Predictions of a model fitted to DFT for materials that may not exist (not simulated directly).

* Fm-3m Co2FeSi(100) on Fd-3m ZnRh2O4(111): ML-r2SCAN+rVV10 (remark: this method failed a lab check) interfacial work of separation 3.4 J m-2